Neural-network predictions (not simulated directly).

With ML-r2SCAN+rVV10 with HSE06 band edges, we obtain for the 1L WS2/Cu(100) interface (remark: this method failed a lab check) a Schottky barrier Φn of 0.64 eV.

Calculations on monolayer Bi2Se3 on Sb(0001) with ML-r2SCAN+rVV10 with HSE06 band edges (remark: this method failed a lab check) yield a Schottky barrier Φn of -0.72 eV.

With ML-r2SCAN+rVV10 with HSE06 band edges, we obtain for the 1L α-In2Se3 (octahedral In down)/Ag(100) interface (remark: this method failed a lab check) a Schottky barrier Φn of -0.55 eV.

With ML-r2SCAN+rVV10 with HSE06 band edges, we obtain for the 1L WSe2/ZrSiS interface (remark: this method failed a lab check) a Schottky barrier Φn of 1.35 eV.

Calculations on the 1L MoSi2N4/Ga(010) interface with ML-r2SCAN+rVV10 with HSE06 band edges (remark: this method failed a lab check) yield a Schottky barrier Φn of 0.79 eV.

With ML-r2SCAN+rVV10 with HSE06 band edges, we obtain for the 1L WSSe (S side down)/Al(110) interface (remark: this method failed a lab check) a Schottky barrier Φn of 0.31 eV.

With ML-r2SCAN+rVV10 with HSE06 band edges, we obtain for the 1L SnSe2/Cu(110) interface (remark: this method failed a lab check) a Schottky barrier Φn of 0.22 eV.

With ML-r2SCAN+rVV10 with HSE06 band edges, we obtain for monolayer HfS2 on Ir(111) (remark: this method failed a lab check) a Schottky barrier Φn of 0.58 eV.